Estimates for ideal, clean interfaces

crystal, method, remark, work of separation [J/m2]
rock-salt NbN(100) deposited on tetragonal V8N(100), estimated r²SCAN+rVV10, -, 3.96
rhombohedral NdAlO3(10-11) deposited on NaCl-type NaI(100), estimated r²SCAN+rVV10, -, 0.42
hexagonal TaSi2(0001) deposited on hexagonal Mg(0001), estimated r²SCAN+rVV10, -, 2.15
monoclinic Al2Ge2O7(11-1) deposited on cubic ZnS(110), estimated r²SCAN+rVV10, -, 0.42
P63/mmc Sr(10-11) on Pm-3m ThRh3(100), estimated r²SCAN+rVV10, -, 2.82
P63/mcm Nb5N6(10-12) on Pnma ZrGe(010), estimated r²SCAN+rVV10, -, 2.9
tetragonal MoSi2(110) deposited on tetragonal Hf5Te4(110), estimated r²SCAN+rVV10, -, 1.73
tetragonal Zr5Te4(100) deposited on NaCl-type KH(110), estimated r²SCAN+rVV10, this method failed a lab check: work of separation, 0.66
Sc-terminated ScB2(0001) with an In(101) overlayer, estimated r²SCAN+rVV10, "this method has passed no lab check, and failed one on pairs that react", 2.34
cubic Mo3Ge(110) deposited on cubic Ag2O(110), estimated r²SCAN+rVV10, this method failed a lab check: work of separation, 4.7
Cu3Au-type NbIr3(110) deposited on cubic RuSi(110), estimated r²SCAN+rVV10, this method failed a lab check: work of separation, 5.03
LiAlO2(100) with a Co(0001) overlayer, estimated r²SCAN+rVV10, this method failed a lab check: a work of adhesion's change between two substrates, 0.7
cubic CoAl(100) deposited on tetragonal Pb2ZrTiO6(110) [perovskite (100)], estimated r²SCAN+rVV10, this method failed a lab check: work of separation, 3.81
Fm-3m Au(111) on Pm-3m HfRu(111), estimated r²SCAN+rVV10, -, 3.48
P4/nmm PaAs2(001) on Fm-3m VN(100), estimated r²SCAN+rVV10, -, 1.22
P63/mmc Ru(0001) on R-3m Ca2Pt3O8(0001), estimated r²SCAN+rVV10, this method failed a lab check: work of separation, 0.79